ML-r2SCANh gives ZnGaAlSiAs4 (space group I-4) a predicted energy band gap of 1.97 eV. ML-r2SCAN+U gives AsW3(PO4)6 (space group P1) a predicted energy band gap of 1.13 eV. ML-r2SCAN gives MgSn3Rh3C4 (space group P-6m2) a predicted energy band gap of 0.00 eV. ML-r2SCAN+rVV10 gives K2RbVHg2O6 (space group P-1) a predicted energy band gap of 2.73 eV. ML-r2SCAN predicts that Sr2FeNi3P4 (space group P-4m2) has a predicted energy band gap of 0.00 eV. ML-r2SCAN+rVV10 gives La3Sc6B4Te6S2 (space group Cmm2) a predicted energy band gap of 0.00 eV. ML-r2SCAN+rVV10 gives RbCaLaCl6 (space group P-31c) a predicted energy band gap of 5.37 eV. ML-r2SCAN predicts that Cu5SbSe6 (space group C2/m) has a predicted energy band gap of 0.00 eV. ML-r2SCAN gives NiTi2O5 (space group C2/c) a predicted energy band gap of 1.89 eV. ML-r2SCAN gives La4Mg6RhSn6 (space group Im-3m) a predicted energy band gap of 0.00 eV. ML-r2SCAN gives LaCoFe3 (space group I4mm) a predicted energy band gap of 0.00 eV. ML-r2SCAN predicts that K3Na8Ac3S9O25 (space group P-1) has a predicted energy band gap of 4.12 eV. ML-r2SCAN gives IrP3O9 (space group I222) a predicted energy band gap of 2.67 eV. ML-r2SCAN predicts that Y3ZnMo (space group Cmcm) has a predicted energy band gap of 0.00 eV. ML-r2SCAN+rVV10 predicts that La6BiTe5 (space group C2/m) has a predicted energy band gap of 0.00 eV. ML-r2SCAN predicts that Ti2Nb9Tc (space group Pmma) has a predicted energy band gap of 0.00 eV.